Approximate values: calculated results with some random noise added.

For diffusion of the Y_{Hf}-V_{Hf} complex in monoclinic hafnium oxide (HfO2) (P2_1/c, monoclinic, q=-5) (remark: The guest and the vacancy have formal charges of one sign, so they may repel, and be kept together only by the definition), the approximate r²SCAN top of the highest hop in which the guest moves is 2.36 eV.
For diffusion of the C_{O}-V_{O} complex in cubic yttrium oxide (Y2O3) (Ia-3, bixbyite, q=0), the top of the highest hop in which the guest moves expected from approximate HSE06 is 2.51 eV.
For diffusion of the Al_{In}-V_{In} complex in indium phosphide (InP) (q=-3), the approximate HSE06 top of the highest hop in which the guest moves is 2.06 eV.
The approximate r²SCAN result for the top of the highest hop in which the guest moves of diffusion of the Sb_{As}-V_{As} complex in aluminum arsenide (AlAs) (q=+1) (remark: The lowest form's or the saddle's largest moves, in the smaller cell and then in HSE06, add up to over 0.8 Å, so HSE06's value is less sure) is about 2.09 eV.
As for Cl migration by the vacancy mechanism in BeO (P63mc, wurtzite, on O's site, paired with a vacancy of O, charge +3) (remark: The guest and the vacancy have formal charges of one sign, so they may repel, and be kept together only by the definition), the top of the highest hop in which the guest moves with approximate HSE06 comes out at 1.6 eV.
For reference, the approximate HSE06 top of the highest hop in which the guest moves for diffusion of the Cl_{O}-V_{O} complex in rhombohedral aluminum oxide (Al2O3) (R-3c, corundum, q=+3) is about 1.7 eV.
Our approximate HSE06 estimate of the top of the highest hop in which the guest moves for diffusion of the C_{O}-V_{O} complex in rhombohedral aluminum oxide (Al2O3) (R-3c, corundum, q=0) is about 2.57 eV.
What does approximate r²SCAN give for the top of the highest hop in which the guest moves of P migration by the vacancy mechanism in Ge (Fd-3m, diamond-cubic, on Ge's site, paired with a vacancy of Ge, charge -2, unpaired electrons: 1) (remark: At the lowest form or the saddle a carrier is only weakly bound, and spreads over much of the supercell)? 1.04 eV.
The top of the highest hop in which the guest moves for diffusion of the Sn_{Sc}-V_{Sc} complex in cubic scandium oxide (Sc2O3) (Ia-3, bixbyite, q=-2), according to approximate r²SCAN, is 2.66 eV.
Within approximate r²SCAN, the top of the highest hop in which the guest moves for diffusion of the Au_{Cu}-V_{Cu} complex in Cu comes to 1.02 eV.
With the approximate r²SCAN functional, the top of the highest hop in which the guest moves for Zn migration by the vacancy mechanism in Ru (P63/mmc, hcp, on Ru's site, paired with a vacancy of Ru) works out to 1.07 eV.
This section concerns diffusion of the Zr_{Sn}-V_{Sn} complex in tetragonal tin oxide (SnO2) (P4_2/mnm, rutile, q=-4), whose top of the highest hop in which the guest moves in approximate HSE06 is about 3.67 eV.
For diffusion of the Zr_{Ga}-V_{Ga} complex in gallium antimonide (GaSb) (q=-2), the top of the highest hop in which the guest moves expected from approximate HSE06 is 1.33 eV.
